Rough figures, taken from calculations and perturbed at random.

Note on Ta(110) deposited on LiF(001) (rock salt structure): electron barrier with approximate r2SCAN+rVV10 with HSE06 band edges is 4.7 eV.
Q: What is the approximate r2SCAN+rVV10 with HSE06 band edges electron barrier for Re(0001) deposited on La2SiO5(−101) (X1 oxyorthosilicate structure)? A: 2.0 eV.
What does approximate r2SCAN+rVV10 with HSE06 band edges give for the electron barrier of the RuAl(110)–single-layer MoSSe (S side down) interface (remark: this method failed a lab check: a barrier's change between two contacts, against spectra)? about 0.5 eV.
Q: What is the approximate r2SCAN+rVV10 with HSE06 band edges electron barrier for Al3Sc(111) deposited on KBr(001) (rock salt structure)? A: 1.88 eV.
